Source of all values: a machine-learned model estimating the named method's output, not calculations or measurements. Some random noise has been added.

In this work, the minimum segregation energy (interface minus semiconductor interior, at the most favourable site) for the Li/Ge(110) interface with substitutional Al on the Ge site (remark: an idealized interface) at the ML-estimated r²SCAN level is -0.9 eV.
The entry for interstitial S added to a cluster of one N substituted next to a vacancy in diamond cubic Si (Fd3̄m, cubic) records the ML-estimated HSE06 capture energy (drop in energy on adding one neutral interstitial to the neutral cluster) as 5.37 eV.
In this work, the binding energy (positive if they attract) (between neutral defects) for hafnium at an interstitial site adjacent to an oxygen self-interstitial in rhombohedral lanthanum aluminate (R-3c) at the ML-estimated HSE06 level is 5.1 eV.
For an interface holding 1.4e15 atoms/cm² of N between Al(001) and ZrO2(100) (polar orthorhombic hafnia structure) (remark: not checked against measurements), the work of separation (relaxed, with the impurity staying on whichever surface gives the lower energy) at the ML-estimated r²SCAN level of theory is 1.9 J/m2.
The ML-estimated r²SCAN prediction for the relaxed separation work of the Co(0001)-on-WSi2(001) (molybdenum disilicide structure) interface carrying 1.3e15 Mn atoms per square centimetre (remark: not checked against measurements) is 4.9 J/m2.
ML-estimated HSE06 puts the binding energy (positive if they attract) (between neutral defects) for a substitutional iron impurity at the germanium site complexed with a substitutional aluminum impurity at the germanium site in zinc-blende Si0.5Ge0.5 (ordered alloy) at about 0.09 eV.
The ML-estimated r²SCAN functional places the work of separation after relaxation for a film of Ca(001) on B-ended ZrB2(0001) (aluminium diboride structure) with 0.43 ML of C at the interface (remark: not checked against measurements) at about 2.5 J/m2.
ML-estimated HSE06 predicts the binding energy (positive if they attract) (between neutral defects) for the (W_In–Co_i) defect complex in InP to be about 1.2 eV.
The predicted interfacial work of separation (both surfaces relaxed, impurity retained by the one that binds it more strongly) for the Re(0001)/ZnO(10-10) (wurtzite structure) boundary decorated with 6.0e14 atoms/cm² of Cl (remark: this method failed a lab check: a work of adhesion's change between two substrates), using ML-estimated r²SCAN+rVV10, is 0.4 J/m2.
The association energy for neutral defects (positive if bound) obtained with ML-estimated HSE06 for a Mg–Nb defect pair (Mg_Si–Nb_Si) in zinc blende SiGe (ordered arrangement of the alloy atoms) is 1.4 eV.
Estimated segregation energy per atom (most stable interface position minus a position inside the semiconductor) for the Nb3Pt/Si(110) interface with the Au interstitial (remark: an idealized interface) (ML-estimated r²SCAN): about -2.7 eV.
For a system consisting of a Br–N defect pair (Br_S–N_i) in 2H-WS2 (P63/mmc), the ML-estimated HSE06 Eb (neutral defects, energy cost of separating the pair) is 0.0 eV.
With the ML-estimated HSE06 functional, the E_bind for neutral pair from neutral constituents (positive = bound) for a pair made of an O vacancy and an interstitial Mn atom in hexagonal La2O3 (P-3m1, trigonal) works out to 1.6 eV.
Our ML-estimated r²SCAN estimate of the segregation energy for N at an interstitial site where a-CaO meets Si(100) (remark: an idealized interface; a learned potential made the glass) is -1.3 eV.
Using ML-estimated r²SCAN+rVV10, we find that the relaxed work of separation (impurity left on the energetically preferred surface) for the Cd(0001)/HfO2(110) (polar orthorhombic hafnia structure) interface with C at an areal density of 5.5 nm^-2 (remark: this method failed a lab check: a work of adhesion's change between two substrates) is about 1.0 J/m2.
For the binding energy (positive if they attract) (between neutral defects) for a nearest-neighbor Cr$_{\mathrm{Ge}}$–H$_{\mathrm{Ge}}$ pair in diamond-cubic Ge (Fd$\bar{3}$m), the ML-estimated HSE06 value is about 1.30 eV.
According to ML-estimated r²SCAN, the relaxed work of separation (cost per unit area of detaching the film, with the impurity on the more favourable face) for the interface between NiAl(110) and Ni2Si(210) (Co2Si structure) containing an amount of Mn equivalent to 0.50 ML (remark: not checked against measurements) equals 3.09 J/m2.
For an extra C atom between lattice sites at the interface that Si(110) forms with HfMo2 (remark: an idealized interface), the segregation energy (final minus initial energy as the dopant leaves the semiconductor interior for the best interface site) at the ML-estimated r²SCAN level of theory is about -3.0 eV.
